## Mn2GaH2F8 (C2/m)
ML-r2SCAN+U results
Debye characteristic temperature from the first moment of the phonon spectrum: 867 K

## AcAlTeO6 (P-31c)
ML-r2SCAN+U results
Debye characteristic temperature from the first moment of the phonon spectrum: 765 K

## Ba2Ca4HfSe8 (Fm-3m)
ML-r2SCAN+rVV10 results
Debye characteristic temperature from the first moment of the phonon spectrum: 257 K

## LiHfZrN3 (Immm)
ML-r2SCAN results
Debye characteristic temperature from the first moment of the phonon spectrum: 704 K

## MoIr3 (Pm-3m)
ML-r2SCAN results
Debye characteristic temperature from the first moment of the phonon spectrum: 293 K

## Sr3Zn20 (Cmmm)
ML-r2SCAN results
Debye characteristic temperature from the first moment of the phonon spectrum: 244 K

## SrYLiSe2S (Cmcm)
ML-r2SCAN results
Debye characteristic temperature from the first moment of the phonon spectrum: 337 K

## LaIn2 (P6/mmm)
ML-r2SCAN results
Debye characteristic temperature from the first moment of the phonon spectrum: 179 K

## Ni2C (Pnnm)
ML-r2SCAN results
Debye characteristic temperature from the first moment of the phonon spectrum: 640 K

## Cu2MgSnTe2Se2 (C2)
ML-r2SCAN+rVV10 results
Debye characteristic temperature from the first moment of the phonon spectrum: 268 K

## Na2MgF4 (Cmce)
ML-r2SCAN results
Debye characteristic temperature from the first moment of the phonon spectrum: 505 K

## Na4Mg3Ag2Sn3S12 (C2/c)
ML-r2SCAN+rVV10 results
Debye characteristic temperature from the first moment of the phonon spectrum: 361 K